According to ML-r²SCAN+rVV10, Sr₂AuGe (Fm3̄m) has a vibrational energy at 0 K of 16 meV/atom.
According to ML-r²SCAN+rVV10, SiAs4S8 (F-43m) has a phonon free energy at 200 K of 18 meV/atom.